Estimated by a model fitted to DFT

Q: What does ML-estimated r2SCAN+rVV10 give for body-centered cubic Mo(100)/TiO2(112) (I4_1/amd) (remark: this method failed a lab check: work of separation)?
A: The work of separation (WoS) is 2.02 J/m².

Task: estimate the ML-estimated r2SCAN+rVV10 result for face-centered cubic Pt(100)/tetragonal ThOTe(001) (remark: this method failed a lab check: work of separation).
Answer: work of separation (WoS) 1.69 J/m²